Machine-learning estimates, not calculations

4H-SiC, nearest-neighbour pair of Ga substituting for C and N substituting for C; surrogate HSE06; pair binding energy at total charge +1: 0.37 eV
diamond cubic Si [Fd-3m], Cu at an interstitial site next to a single H interstitial; ML-estimated HSE06; binding energy of the 0 complex: 1.29 eV